Approximate values from a learned model for known or invented materials.

FeNi3 on diamond(001) was studied in ML-r2SCAN with HSE06 band edges (remark: this method failed a lab check), where its electron barrier equals 4.43 eV. The (001) facet of AlCu₁₉NiPd₁₅ (Cmcm) was studied in ML-RPBE, where its adsorption energy of H by RPBE equals -0.28 eV. Within ML-r2SCAN, the (111) surface of RhGa3 (Pm-3m) is found to have an adsorption energy of H by r2SCAN of -0.03 eV. Within ML-r2SCAN, the V_N[0] defect in Ti₆Ga₃Co₃N₂ (I4/mmm) (N-rich growth conditions) is found to have a formation energy of 3.96 eV. Within ML-r2SCAN, P₈Al (I4/mmm) is found to have an estimated band gap of 0.00 eV. Sr₂Au₂Al (P2₁/m) was studied in ML-r2SCAN, where its shear modulus equals 16.0 GPa. Within ML-r2SCAN with HSE06 band edges, the F_Se defect in Mn₄GeSe₂ (P3̄m1) (at the allowed chemical potentials that minimize its formation energy) (remark: further charges may be stable) is found to have a formation energy with Fermi level in mid gap of 1.48 eV. Within ML-r2SCAN, dilute-limit Ca incorporation in face-centered cubic gold is found to have a heat of solution from its element of -2.10 eV. SnMoO₂F₄ (Cm) was studied in ML-HSE06, where its estimated band gap equals 2.79 eV. Ti₂OSi₂ (C2/m) was studied in ML-r2SCAN, where its formation energy equals -1.37 eV/atom. Hf-Nb-Al-O glass (cation ratio Hf:Nb:Al = 62:33:5) was studied in ML-r2SCAN with HSE06's shift (remark: a learned potential made the glass; this method failed a lab check), where its estimated Tauc gap equals 4.35 eV. the junction between GaSb₀.₅As₀.₅ and GaAs grown on In₀.₁₈₇₅Al₀.₈₁₂₅As(001) was studied in ML-HSE06 + spin-orbit coupling (remark: this method failed a lab check), where its hole barrier from the first layer into the second equals 0.48 eV.